Approximate values from a learned model for materials that may not exist (not first-principles results)

Within ML-r2SCAN+rVV10, amorphous (La2O3)0.305(Nb2O5)0.221(GeO2)0.275(SiO2)0.198 (remark: a learned potential made the glass) is found to have a ΔE_f of -3.07 eV/atom.
amorphous Si56H35P9 at 2.134 g/cm³ was studied in ML-r2SCAN+rVV10 (remark: a learned potential made the glass), where its ΔE_f equals 0.18 eV/atom.
amorphous Ge17As60Se23 (at.%) was studied in ML-r2SCAN+rVV10 (remark: a learned potential made the glass), where its ΔE_f equals 0.03 eV/atom.
amorphous Si31Ge16Se42S11 was studied in ML-r2SCAN+rVV10 (remark: a learned potential made the glass), where its ΔE_f equals -0.27 eV/atom.
Within ML-r2SCAN, amorphous Ni47W28P25 (at.%) (remark: a learned potential made the glass) is found to have a ΔE_f of -0.17 eV/atom.
amorphous (Al2O3)0.667(ZrO2)0.333 was studied in ML-r2SCAN+rVV10 (remark: a learned potential made the glass), where its ΔE_f equals -3.32 eV/atom.
Within ML-r2SCAN+rVV10, amorphous Ge10Ga8Te58Se24 (remark: a learned potential made the glass) is found to have a ΔE_f of -0.07 eV/atom.
amorphous Al64Hf18Si18 oxide was studied in ML-r2SCAN+rVV10 (remark: a learned potential made the glass), where its ΔE_f equals -3.26 eV/atom.
Within ML-r2SCAN+rVV10, amorphous Si56Te44 (at.%) (remark: a learned potential made the glass) is found to have a ΔE_f of 0.08 eV/atom.
amorphous (HfO2)0.754(Ga2O3)0.114(MgO)0.103(In2O3)0.029 was studied in ML-r2SCAN+rVV10 (remark: a learned potential made the glass), where its ΔE_f equals -3.28 eV/atom.
Within ML-r2SCAN+rVV10, amorphous (Ta2O5)0.6(GeO2)0.272(ZrO2)0.128 (remark: a learned potential made the glass) is found to have a ΔE_f of -2.87 eV/atom.
amorphous Al0.59Mg0.35B0.06O0.556N0.513 was studied in ML-r2SCAN+rVV10 (remark: a learned potential made the glass), where its ΔE_f equals -2.14 eV/atom.
Within ML-r2SCAN+rVV10, amorphous (TiO2)0.571(La2O3)0.257(Na2O)0.171 (remark: a learned potential made the glass) is found to have a ΔE_f of -3.35 eV/atom.
Within ML-r2SCAN+rVV10, amorphous Al0.83Hf0.11Sr0.06O1.37N0.103 (remark: a learned potential made the glass) is found to have a ΔE_f of -3.14 eV/atom.
amorphous Co79Hf16B5 was studied in ML-r2SCAN (remark: a learned potential made the glass), where its ΔE_f equals -0.03 eV/atom.
amorphous Ti7B23P70 (at.%) was studied in ML-r2SCAN (remark: a learned potential made the glass), where its ΔE_f equals -0.19 eV/atom.
Within ML-r2SCAN+rVV10, amorphous Ge33Ga17Se50 (remark: a learned potential made the glass) is found to have a ΔE_f of -0.28 eV/atom.
Within ML-r2SCAN+rVV10, amorphous (TiO2)0.53(ZrO2)0.47 (remark: a learned potential made the glass) is found to have a ΔE_f of -3.48 eV/atom.
amorphous Ga0.74Al0.26O1.286N0.143 was studied in ML-r2SCAN+rVV10 (remark: a learned potential made the glass), where its ΔE_f equals -2.15 eV/atom.
Within ML-r2SCAN, amorphous Co77Nb11Si12 (at.%) (remark: a learned potential made the glass) is found to have a ΔE_f of -0.02 eV/atom.
amorphous (SiO2)0.659(Al2O3)0.117(ZnO)0.223 was studied in ML-r2SCAN+rVV10 (remark: a learned potential made the glass), where its ΔE_f equals -2.79 eV/atom.
amorphous Cu82Sc9Zr9 (at.%) was studied in ML-r2SCAN (remark: a learned potential made the glass), where its ΔE_f equals -0.06 eV/atom.
Within ML-r2SCAN+rVV10, amorphous (In2O3)0.471(GeO2)0.382(SnO2)0.147 (remark: a learned potential made the glass) is found to have a ΔE_f of -1.77 eV/atom.
Within ML-r2SCAN+rVV10, amorphous (In2O3)0.469(La2O3)0.15(Ga2O3)0.15(MgO)0.23 (remark: a learned potential made the glass) is found to have a ΔE_f of -2.28 eV/atom.